Compound & Symmetry & Method & Phonon-limited resistivity at 300 K [μΩ cm] \\
\hline
Pd4P3 & I-43d & ML-r²SCAN & 78 \\
Ca2IrO3 & Immm & ML-r²SCAN & 13.6 \\
K4Bi3Te & Cmmm & ML-PBEsol+SOC & 63 \\
PdV2S5 & C2/m & ML-r²SCAN & 136 \\